Machine-learning estimates, not calculations

* monoclinic ZrO2, interstitial Cr diffusion, net charge 0: ML-estimated r2SCAN meta-GGA migration barrier 2.39 eV